# Approximate values from a learned model for possibly hypothetical materials (not first-principles results)

crystal & space group & method & interband ε2 (2 eV) \\
\hline
Sc4MgHf & P4/mmm & ML-DFT (r2SCAN) & 14.4 \\
Si3Sn & Pm-3m & ML-DFT (r2SCAN) & 24.9 \\